# ML estimates for known or invented materials (not first-principles results)

## Ca$_2$AuSb$_4$ (P$\bar{4}$m2)
ML-r²SCAN+rVV10 results
imaginary permittivity ε″ at 633 nm: 5.0

## Sr$_8$ZnCa$_3$ (R3m)
ML-r2SCAN results
imaginary permittivity ε″ at 633 nm: 4.9